A fitted model's guesses for possibly hypothetical materials (not calculations):

1. Ag2MgSnSe4 (space group P4mm): ML-DFT-r2SCAN stiffness matrix element C44 13.0 GPa
2. AgIn5S8 (space group P-42m), evaluated at temperature T = 300 K: ML-r2SCAN+rVV10 lattice contribution to the thermal diffusivity 1.33 mm²/s